Output of a DFT surrogate (not calculations).

| crystal | symmetry | theory | ΔE(VB1–VB2) [eV] |
|---|---|---|---|
| YNdO3 | R-3c | ML-DFT (r2SCAN) | 0.25 |